Compound; Space group; Case; Functional; Remark; Result
junction between β-In0.5Ga1.5O3 and β-Al0.5In0.25Ga1.25O3 on β-Ga2O3(−201); -; -; an ML model of a dielectric-dependent hybrid + spin-orbit coupling; this method failed a lab check; ΔEv (β-In0.5Ga1.5O3 relative to β-Al0.5In0.25Ga1.25O3) 0.17 eV
cubic Ba4Cu6O19(301); I23; -; ML-r²SCAN; -; specific surface energy 0.55 J/m²
orthorhombic TaNiAu; Imm2; -; ML-r²SCAN; -; unscreened plasma frequency 4.73 eV
orthorhombic Nd2Fe3Al9; Cmcm; Al–Fe exchange defect, charge: 0; ML-r²SCAN; -; defect formation energy E_form of a closely spaced antisite pair 0.63 eV
monoclinic Li4Ca2MgSi2N6; C2/m; Al dopant on a Si site; ML-r2SCAN with HSE06 band edges; further charges may be stable; transition level ε(−/0) measured from the VBM 0.86 eV
junction between Zn0.6875Cd0.3125S0.125Se0.875 and Zn0.5625Cd0.4375Se0.75Te0.25 on Zn0.875Cd0.125Se(001); -; -; ML-HSE06 + spin-orbit coupling; this method failed a lab check; ΔEv (Zn0.6875Cd0.3125S0.125Se0.875 relative to Zn0.5625Cd0.4375Se0.75Te0.25) -0.55 eV
trigonal Cs3Ag2NiCl9; P3; -; ML-r2SCAN+U; -; estimated band gap 0.00 eV
CaZnTeS; P-1; -; ML-HSE06; -; estimated band gap 2.56 eV
orthorhombic Ti2SiO6; Pbcn; neutral vacancy on the O sublattice, O-rich chemical potentials; ML-r²SCAN; -; E_form 5.38 eV
non-crystalline Te57Ga17Se14Sb12; -; -; ML-r2SCAN+rVV10; a learned potential made the glass; modulus of elasticity in tension 22.3 GPa
Sc4C2BiS; P-6m2; -; ML-r²SCAN; -; formation energy from the elements -1.18 eV atom⁻¹
rhombohedral GeAs2Te2; R-3m; -; ML-rev-vdW-DF2; -; estimated band gap 0.00 eV
non-crystalline Te75S16Ga7Si2; -; -; ML-r2SCAN+D3; a learned potential made the glass; energy of formation (E_form) -0.03 eV atom⁻¹
a-SiO2/a-HfO2 heterostructure with a ternary oxide interlayer of 50 cation% Sr and 50 cation% W; -; -; ML-r²SCAN; "a learned potential made the glass; this method failed a lab check; the HfO2 is largely crystalline"; Vth shift -0.662 V
Zr2O(PO4)2; I4/m; -; ML-r²SCAN; without LO-TO splitting; top zone-centre optical mode 1141 cm-1
non-crystalline La2O3–SiO2 (37.9 mol% La2O3, 62.1 mol% SiO2); -; -; ML-r²SCAN; a learned potential made the glass; energy of formation (E_form) -3.41 eV atom⁻¹
P63/mmc AuSn(10-10) on P63/mmc MnAs(10-10); -; -; ML-r2SCAN+rVV10; this method failed a lab check; work of separation W_sep 1.21 J/m²
orthorhombic Mg2ZrS4; Cmcm; -; ML-r2SCAN and r2SCAN+rVV10; -; electronic dielectric constant 7.32
film of Pd2B (101) (Pnnm) on tin monoxide (001) (P4/nmm); -; -; ML-r2SCAN+rVV10 with HSE06 band edges; this method failed a lab check; ΦBn -0.17 eV
MgZn2O3; Imm2; F on O's site, in the growth that favours it most; ML-r2SCAN with HSE06 band edges; further charges may be stable; energy of defect formation with the Fermi level at the gap centre -0.31 eV
amorphous Si73Ba18Zr9 oxynitride with 60% N; -; -; ML-r2SCAN with HSE06's shift; "a learned potential made the glass; this method failed a lab check"; estimated Tauc gap 3.71 eV
rhombohedral Tl2CaNb6Cl18; R-3; -; ML-r2SCAN+rVV10; -; formation energy from the elements -1.71 eV atom⁻¹
amorphous Sn54Al32In14 oxide; -; -; ML-r2SCAN+rVV10; a learned potential made the glass; formation energy relative to the pure elements -2.17 eV atom⁻¹
orthorhombic KBe3BAsH7; Cmcm; -; ML-HSE06; -; estimated band gap 4.29 eV